Task: estimate the ML-r2SCAN result for a crystalline CdRh gate electrode on a-ZrO2 (remark: a learned potential made the glass).
Answer: unrelaxed work of separation 1.1 J/m^2

Task: estimate the ML-r2SCAN result for a Zn3Pt gate electrode on a-HfSiO4 (remark: a learned potential made the glass).
Answer: unrelaxed work of separation 0.7 J/m^2

Q: What does ML-r2SCAN give for a Sn3Tc gate electrode on a-Al2O3 (remark: a learned potential made the glass)?
A: The unrelaxed work of separation is 0.4 J/m^2.

Task: estimate the ML-r2SCAN result for a CuZr gate electrode on a-HfO2, with 4.5 interfacial O atoms per nm² (remark: a learned potential made the glass).
Answer: unrelaxed work of separation 3.8 J/m^2

Task: estimate the ML-r2SCAN result for a Ta3Cr gate electrode on a-ZrO2 (remark: a learned potential made the glass).
Answer: unrelaxed work of separation 3.6 J/m^2

Task: estimate the ML-r2SCAN result for a PdSr gate electrode on a-ZrO2 (remark: a learned potential made the glass).
Answer: unrelaxed work of separation 2.3 J/m^2

Task: estimate the ML-r2SCAN result for CdPt on amorphous SiO2 (remark: a learned potential made the glass).
Answer: unrelaxed work of separation 0.4 J/m^2

Q: What does ML-r2SCAN give for a crystalline MoLuN2 gate electrode on a-Al2O3 (remark: a learned potential made the glass)?
A: The unrelaxed work of separation is 1.8 J/m^2.

Q: What does ML-r2SCAN give for Lu3Zn on amorphous SiO2 (remark: a learned potential made the glass)?
A: The unrelaxed work of separation is 3.3 J/m^2.

Q: What does ML-r2SCAN give for crystalline W3Rh on amorphous HfSiO4 (remark: a learned potential made the glass)?
A: The unrelaxed work of separation is 1.8 J/m^2.

Task: estimate the ML-r2SCAN result for largely disordered Mg3Pt on amorphous Al2O3 with 2 O/nm² between them (remark: a learned potential made the glass).
Answer: unrelaxed work of separation 2.9 J/m^2

Q: What does ML-r2SCAN give for a crystalline Ti3MoC4 gate electrode on a-ZrO2 (remark: a learned potential made the glass)?
A: The unrelaxed work of separation is 1.5 J/m^2.